{"compound": "YHgMnS4", "space_group": "P1, #1", "method": "ML-r2SCAN", "Debye velocity [km/s]": 2.1}
{"compound": "ZnBiSbH2Pt", "space_group": "R3, #146", "method": "ML-r2SCAN", "Young modulus [GPa]": 48}
{"compound": "Mo4H10Ag2S2N2", "space_group": "C2/c, #15", "method": "ML-r2SCAN+rVV10", "hydrostatic pressure coefficient of the energy gap [meV/GPa]": -6}
{"compound": "Sc6AlCu2", "space_group": "P-62m", "method": "ML-r2SCAN", "magnetic transition temperature from mean-field theory (MFT) [K]": 257}
{"compound": "Cr2(HPO3)F2", "space_group": "P-1", "method": "ML-r2SCAN+U", "magnetic moment [Bohr magnetons per atom]": 0.00}
{"compound": "Cd2ScAsO6", "space_group": "R3, #146", "system": "at 300 K", "method": "ML-r2SCAN+U", "50% thermal conductivity accumulation frequency [cm⁻¹]": 55}
{"compound": "Ba3Hf4Ta4O21", "space_group": "Cmcm, #63", "method": "ML-HSE06", "estimated direct gap Eg,dir with spin-orbit coupling included [eV]": 4.7}
{"compound": "glassy WGaGe (atomic ratio W:Ga:Ge = 67:9:24)", "method": "ML-r2SCAN+rVV10", "remark": "a learned potential made the glass", "avg. bond length [Å]": 2.79}
{"compound": "Ac2O2Se", "space_group": "I4/mmm, #139", "method": "ML-HSE06", "birefringence δ": 0.10}
{"compound": "Sr2PtBa3Sn4", "space_group": "P-3, #147", "method": "ML-r2SCAN", "Im ε_inter at ħω = 3 eV": 10}
{"compound": "C22H12F4", "space_group": "P-1, #2", "method": "ML-r2SCAN + SOC", "SOC-induced conduction-band spin splitting [meV]": 0}
{"compound": "ErTi2Ni3PdAs4", "space_group": "Pm, #6", "method": "ML-r2SCAN", "heat capacity per unit mass at constant volume and 298 K [kJ/(kg K)]": 0.30}
{"compound": "amorphous Ge32In29Sn26Zn13 oxide", "method": "ML-r2SCAN+rVV10", "remark": "a learned potential made the glass", "avg. CN of cations": 5.2}
{"compound": "MnHf4N5", "space_group": "R-3m", "method": "ML-PBEsol", "Young modulus [GPa]": 379}
{"compound": "Mo2Pd", "space_group": "P21/m, #11", "method": "ML-r2SCAN", "remark": "probably metallic, and in good metals electrons carry most of the heat", "minimum lattice contribution to the thermal conductivity [W/mK]": 1.0}
{"compound": "MoIrInGa", "space_group": "Pmmm", "method": "ML-r2SCAN", "ε′(633 nm)": 5}
{"compound": "TiTaAl", "space_group": "I4/mmm", "method": "ML-r2SCAN", "electronic DOS at the Fermi energy [per eV per atom]": 0.8}
{"compound": "AgGaSeS", "space_group": "Cc, #9", "method": "ML-r2SCAN+rVV10 and r2SCAN", "electron polaron stabilization energy [meV]": 10}
{"compound": "Ga3Fe2Zn", "space_group": "P-1", "method": "ML-r2SCAN", "√⟨v_F²⟩ [×10⁵ m/s]": 3.1}
{"compound": "C10H8N2O2S2Ti", "space_group": "P-1, #2", "method": "ML-r2SCAN + SOC", "SOC-induced conduction-band spin splitting [meV]": 0}
{"compound": "Mg2WO5", "space_group": "C2, #5", "method": "ML-r2SCAN", "electron polaron stabilization energy [meV]": 353}
{"compound": "C6H8BrAs3", "space_group": "C2/m", "method": "ML-r2SCAN + SOC", "conduction-band spin-splitting coefficient α [eV Å]": 0.000}
{"compound": "In4CuO8", "space_group": "C2/m", "method": "ML-r2SCAN", "Debye temperature from the first moment of the phonon density of states [K]": 643}
{"compound": "La4Sc", "space_group": "I4/mmm, #139", "method": "ML-r2SCAN", "second-order elastic constant C13 [GPa]": 21}
{"compound": "ZnK2F8", "space_group": "I422, #97", "method": "ML-r2SCAN shifted to the HSE06 gap", "double refraction at long wavelengths": 0.4}
{"compound": "Sr(OH)2", "space_group": "P21/c, #14", "method": "ML-r2SCAN + SOC", "SOC-induced conduction-band spin splitting [meV]": 0}
{"compound": "Nb3Re3Ge12Te3S14", "space_group": "C2", "method": "ML-r2SCAN+rVV10", "vibrational Helmholtz energy A_vib at 1000 K [meV atom⁻¹]": -345}
{"compound": "Pb3LaNi2O8", "space_group": "Amm2, #38", "method": "ML-r2SCAN+U", "second-order elastic constant C11 [GPa]": 217}
{"compound": "Sc2SnHg3O4F8", "space_group": "P42/mnm, #136", "method": "ML-r2SCAN + SOC", "r2SCAN-calculated gap including spin-orbit effects [eV]": 1.8}
{"compound": "Co4PtAl5", "space_group": "I4mm, #107", "method": "ML-r2SCAN", "θD [K]": 533}
{"compound": "NiZnPdF6", "space_group": "P-31c, #163", "method": "ML-r2SCAN", "heat capacity per unit mass at constant volume and 298 K [kJ/(kg K)]": 0.56}
{"compound": "cubic TiN (100)/tetragonal CuBSe2 (101) interface", "method": "ML-r2SCAN+rVV10", "interface dipole barrier [eV]": -1.6}